# A fitted model's guesses for possibly hypothetical materials (not calculations)

With ML-r²SCAN, we obtain for rhombohedral ordered ScAl0.5In0.5S3 (R3, no. 146) an in-plane (ab) hole effective mass of 1.28 mₑ.
With ML-r²SCAN, we obtain for trigonal RhInRb2O4 (P-3m1, no. 164) an in-plane (ab) hole effective mass of 4.5 mₑ.
Calculations on Ag2CdBr4 (I-42m) with ML-r2SCAN+rVV10 yield an in-plane (ab) hole effective mass of 1.43 mₑ.
With ML-r²SCAN, we obtain for rhombohedral CrGa3Cd2S8 (R-3m, no. 166) an in-plane (ab) hole effective mass of 1.86 mₑ.
With ML-r²SCAN, we obtain for rhombohedral CuNbO2 (R-3m, no. 166) an in-plane (ab) hole effective mass of 0.87 mₑ.
With ML-r²SCAN, we obtain for rhombohedral WHo6O12 (R-3, no. 148) an in-plane (ab) hole effective mass of 3.4 mₑ.
Calculations on hexagonal Au4Pd3Cr3Ba3O24 (P-62m, no. 189) with ML-r²SCAN yield an in-plane (ab) hole effective mass of 7.6 mₑ.
Calculations on CaCdI4 (R-3m) with ML-r2SCAN+rVV10 yield an in-plane (ab) hole effective mass of 1.44 mₑ.
Calculations on tetragonal ordered Hg0.5Mg0.5Cl2 (I4_1/a, no. 88) with ML-r²SCAN yield an in-plane (ab) hole effective mass of 5.0 mₑ.
Calculations on Ra5Yb8Hg4O21 (I4/m) with ML-r²SCAN yield an in-plane (ab) hole effective mass of 8.6 mₑ.
Calculations on AgZn2InS4 (I-42m) with ML-r²SCAN yield an in-plane (ab) hole effective mass of 0.97 mₑ.
Calculations on rhombohedral Mn3B7O13I (R3c, no. 161) with ML-r2SCAN+U yield an in-plane (ab) hole effective mass of 16.1 mₑ.
With ML-r2SCAN+U+rVV10, we obtain for rhombohedral CdPbNa2Cl6 (R3, no. 146) an in-plane (ab) hole effective mass of 2.87 mₑ.
With ML-r²SCAN, we obtain for trigonal Cd2Rb2Si2O7 (P-31m, no. 162) an in-plane (ab) hole effective mass of 2.07 mₑ.
With ML-r2SCAN+U+rVV10, we obtain for trigonal VCaKBr6 (P-31c, no. 163) an in-plane (ab) hole effective mass of 7.2 mₑ.
With ML-r2SCAN+rVV10, we obtain for rhombohedral PdCdCl6 (R-3m, no. 166) an in-plane (ab) hole effective mass of 2.65 mₑ.
With ML-r2SCAN+U+rVV10, we obtain for tetragonal U3Zr3Po2I14 (I-42d, no. 122) an in-plane (ab) hole effective mass of 10.8 mₑ.
With ML-r²SCAN, we obtain for trigonal Ho2Ce2K4SiP4O17 (P-3m1, no. 164) an in-plane (ab) hole effective mass of 35 mₑ.
Calculations on rhombohedral HfHSCl (R3m, no. 160) with ML-r2SCAN+rVV10 yield an in-plane (ab) hole effective mass of 0.81 mₑ.
Calculations on Sc2MoO6 (P42/mnm) with ML-r²SCAN yield an in-plane (ab) hole effective mass of 1.92 mₑ.
With ML-r²SCAN, we obtain for rhombohedral PtPdRa2O6 (R-3, no. 148) an in-plane (ab) hole effective mass of 4.2 mₑ.
With ML-r²SCAN, we obtain for Zn2AlSbO6 (R3) an in-plane (ab) hole effective mass of 3.6 mₑ.
Calculations on rhombohedral Ag3SeS3I (R3m, no. 160) with ML-r2SCAN+rVV10 yield an in-plane (ab) hole effective mass of 0.92 mₑ.
Calculations on tetragonal Ba8As5H (I-4, no. 82) with ML-r2SCAN+rVV10 yield an in-plane (ab) hole effective mass of 1.35 mₑ.
Calculations on tetragonal ordered CdTe0.25Se0.5S0.25 (I-42m, no. 121) with ML-r²SCAN yield an in-plane (ab) hole effective mass of 0.66 mₑ.
With ML-r2SCAN+rVV10, we obtain for tetragonal Zn2LiS6 (P4_2/m, no. 84) an in-plane (ab) hole effective mass of 1.38 mₑ.
With ML-r²SCAN, we obtain for trigonal PdLi2F6 (P-31m, no. 162) an in-plane (ab) hole effective mass of 7.7 mₑ.
Calculations on trigonal BiInH4Br2 (P-3m1, no. 164) with ML-r2SCAN+rVV10 yield an in-plane (ab) hole effective mass of 0.81 mₑ.
With ML-r²SCAN, we obtain for tetragonal Ti3Ac2Rb2O10 (I4/mmm, no. 139) an in-plane (ab) hole effective mass of 2.20 mₑ.
Calculations on tetragonal ordered ZnSn0.5Ge0.5As2 (I-4, no. 82) with ML-r2SCAN+rVV10 yield an in-plane (ab) hole effective mass of 0.33 mₑ.
Calculations on Cs5B4Ge4O16F (I-4) with ML-r²SCAN yield an in-plane (ab) hole effective mass of 28.1 mₑ.
Calculations on trigonal Cd2Mg4Rb2KCs3P6 (P-3m1, no. 164) with ML-r2SCAN+rVV10 yield an in-plane (ab) hole effective mass of 0.64 mₑ.